crystal; symmetry; method; remark; result
Na2SnCl2F2; I4/mmm; ML-r2SCAN+rVV10; -; hole effective mass mh* 0.7 m_0
amorphous Si30S70; -; ML-r2SCAN+D3; a learned potential made the glass; E_form -0.6 eV/atom